A fitted model's guesses for materials that may not exist.

[ML-r²SCAN+rVV10] MgZn2P2 (P-3m1): K0 = 81 GPa
[ML-r²SCAN+rVV10] CeIn2Ba (P-42_1m): K0 = 36.1 GPa